Estimates, from a fitted model

Columns: ML-estimated linear thermal expansion coefficient [10⁻⁶ K⁻¹]; ML-estimated hardness [GPa]; ML-estimated volume per atom [Å³]; ML-estimated highest phonon frequency [cm-1]
Pb$_6$TaGd$_7$O$_{25}$ = 8.5, 7.5, 13.6, 700
Al$_{0.43}$Sc$_{0.57}$N = 7.6, 18.6, 10.4, 750